Predictions of a model fitted to DFT for real and hypothetical materials:

LiCa$_{24}$Zn$_7$O$_{32}$ [No. 69] | ML-r²SCAN0 | estimated energy band gap 0.2 eV
DyZrTaO$_6$ [No. 102] | ML-r2SCAN (remark: 4f levels left out) | estimated energy band gap 4.1 eV